Machine-learning estimates, not calculations

Formula & Theory & Remark & Interfacial work of separation [J/m^2] \\
\hline
cubic PbS(100) covered by tetragonal CdSiAs2(101) & ML-r2SCAN+rVV10 & - & 0.31 \\
cubic LaTe(100) covered by fcc Pd(110) & ML-r2SCAN+rVV10 & - & 2.96 \\
Nb(110)–layered boron nitride-structured BN(0001) interface & ML-r2SCAN+rVV10 & this method failed its lab check & 0.45 \\
tetragonal BaWO4(101) covered by β′-NbRu(101) & ML-r2SCAN+rVV10 & this method failed a lab check: work of separation & 1.04 \\
rhombohedral BaTiF6(10-10) covered by β-W(100) & ML-r2SCAN+rVV10 & this method failed a lab check: work of separation & 0.83 \\
cubic Sc2O3(110) covered by monoclinic ZrTe3(001) & ML-r2SCAN+rVV10 & this method failed a lab check: work of separation & 0.46 \\
tetragonal GeO2(100) covered by monoclinic ZnWO4(110) & ML-r2SCAN+rVV10 & - & 0.83 \\
tetragonal CuGaSe2(110) covered by antifluorite Rh2P(110) & ML-r2SCAN+rVV10 & this method failed a lab check: work of separation & 1.74 \\
Al(001)–Li3PO4(110) interface & ML-r2SCAN+rVV10 & this method failed a lab check: a work of adhesion's change between two substrates & 0.36 \\
tetragonal MoSi2(101) covered by hexagonal SrAg5(0001) & ML-r2SCAN+rVV10 & - & 2.34 \\
tetragonal AgInSe2(101) covered by monoclinic Nb2O5(100) & ML-r2SCAN+rVV10 & - & 0.41 \\
CsCl-type ThTe(111) covered by hexagonal HfB2(0001) & ML-r2SCAN+rVV10 & - & 3.92 \\
MAX-phase Zr2InN(0001) covered by tetragonal Ti2N(110) & ML-r2SCAN+rVV10 & - & 3.23 \\
monoclinic Ga4GeO8(001) covered by CrB-type NiB(010) & ML-r2SCAN+rVV10 & this method failed a lab check: work of separation & 1.38 \\
I4/mcm Cr5B3(101) on P4/mmm FeNi(001) & ML-r2SCAN+rVV10 & - & 5.4 \\
trigonal SrSb2O6(11-20) covered by cubic ZrB12(111) & ML-r2SCAN+rVV10 & this method failed a lab check: work of separation & 3.21 \\